Surrogate-model predictions

bixbyite In2O3, extra K atom between lattice sites adjacent to Li substituting for In
functional: ML-HSE06
binding energy associated with Li_In(0) + K_i(+1) → Li_In–K_i(+1): 0.82 eV